These calculated values have been blurred a little, so none is exact

approximate HSE06 run on m-HfO2, Lu-on-Hf substitution with Ti occupying one Hf site as its nearest neighbour finished: -1/-2 level relative to the VBM = 3.76 eV
approximate HSE06 run on 4H-SiC (P63mc), As in place of one Si atom next to Be on the Si site (remark: at or just beyond a band edge in HSE06) finished: location of ε(+1/0) above the valence band edge = -0.49 eV